Estimates, from a fitted model

Working with Al0.64Cr0.0138In0.13Ga0.2162N? Remember its ML-estimated high-frequency relative permittivity is 4.4.